# Neural-network predictions for known or invented materials (not simulated directly)

Formula  Symmetry  Method  Remark  Result
amorphous Ta0.8Te0.1W0.1O2.5  -  ML-r2SCAN+rVV10  a learned potential made the glass  formation energy -2.77 eV/atom
Ca4IrSi3  Pmm2  ML-r²SCAN  -  predicted band gap 0.00 eV
ErAgTe2 (0001) surface  P3m1  ML-r²SCAN  4f levels left out  ionization energy 5.02 eV
CsTaBr6 (110) surface  F-43m  ML-r2SCAN+rVV10  -  ionization energy 6.97 eV
Tl2NiPtO6  C2/m  ML-HSE  -  predicted band gap 0.99 eV
amorphous Hf78Ta18Al4 oxide  -  ML-r2SCAN+rVV10  a learned potential made the glass  formation energy -3.58 eV/atom
RbRa2IO6  R-3  ML-PBE0  -  static dielectric constant 13.9
Ca3Sc5O12  C2/c  ML-r2SCAN+U  -  electron effective mass 11.1 electron masses
amorphous In0.11Ge0.26Sb0.25Se0.38  -  ML-r2SCAN+rVV10  a learned potential made the glass  Young's modulus 33.8 GPa
Tl2Ga2Te3  C2/m  ML-r2SCAN+rVV10  -  predicted band gap 0.31 eV
Pt4Ti5  I4/mmm  ML-r2SCAN, quasi-harmonic to first order  -  mean linear thermal expansion at 300 K by r2SCAN 9.5 10⁻⁶/K
amorphous Si91Ca9 oxynitride with 45% N  -  ML-r2SCAN+rVV10  a learned potential made the glass  formation energy -2.06 eV/atom